According to ML-r²SCAN, the (01-12) surface of Be4Sn2O7 (R32) has an estimated surface band gap of 2.96 eV.

At the ML-r²SCAN+SOC level, CsNaSe (P$\bar{1}$) shows a valence-band spin splitting of 0.00 meV.

At the ML-r²SCAN level, VPt$_{6}$Rh$_{2}$ (Fmmm) shows a D(E$_{F}$) with spin-orbit interaction of 1.02 per eV per atom.

At the ML-r²SCAN with HSE06's shift level, amorphous Nb42H58 at 1.839 g/cm³ (remark: a learned potential made the glass; this method failed a lab check) shows a refractive index at a wavelength of 633 nm of 2.440.

At the ML-r²SCAN+U level, TaMoO$_{4}$ (Cmmm) shows a separation between the lowest conduction band and the next one of the same spin of 0.84 eV.

At the ML-r²SCAN+rVV10 and r²SCAN level, Mg4CdSe5 (R3m) shows a hole-polaron mass m$_{pol}$ of 1.98 m_e.

At the ML-r²SCAN level, Mn$_{2}$RhSi (Pmmm) shows an interband contribution to ε$_{2}$ at 5 eV of 9.2.

At the ML-r²SCAN+rVV10 level, Ba$_{3}$Al$_{2}$S$_{6}$ (C2/c) (300 K) shows a κ$_{ph}$ with boundary scattering for 100 nm grains of 0.88 W/m-K.